# Learned estimates of DFT results (not simulated directly)

## CaYTe₂ (P4/mmm)
ML-r2SCAN results
K_0: 53 GPa

## Li dissolved in Cu at 450 K
ML-r2SCAN results
grain boundary segregation free energy: -0.26 eV

## zinc sulphate (ZnSO₄) (P6₃mc), (101̄1) surface, from the bulk band edges
ML-HSE06 results
E_vac − E_VBM: 9.55 eV

## amorphous (In₂O₃)₀.₂₉(SnO₂)₀.₃₆₁(SiO₂)₀.₂₄₅(GeO₂)₀.₁₀₃
ML-r2SCAN+rVV10 results
remark: a learned potential made the glass
ΔE_f: -2.00 eV atom⁻¹

## InGa₃N₄ (Cm), platinum replacing gallium (Pt_Ga)
ML-r2SCAN with HSE06 band edges results
remark: further charges may be stable
acceptor ionization energy (0/-1): 1.69 eV

## SrV₂O₅(131) (Cccm), from the bulk band edges
ML-r2SCAN+U results
E_vac − E_VBM: 5.30 eV

## Hf2CuN (Amm2)
ML-r2SCAN results
Drude plasma frequency: 4.13 eV

## Cu₂MgSiTe₂S₂ (C2)
ML-r2SCAN+rVV10 results
average LTC at room temperature excluding isotope scattering, from r2SCAN Boltzmann transport calculations: 4.8 W/m-K